Predictions of a model fitted to DFT for possibly hypothetical materials.

Within ML-DFT (r2SCAN), HfPt6Sb in P4/mmm is found to have a least unscreened plasma energy over polarisations of 2.58 eV. Within ML-DFT (r2SCAN), AgRhGe in I4/mmm is found to have a least unscreened plasma energy over polarisations of 3.91 eV.